Approximate values from a learned model for real and hypothetical materials.

ML-r2SCAN run on Mg2Mn3Ti in P63/mmc finished: modulus of elasticity = 115 GPa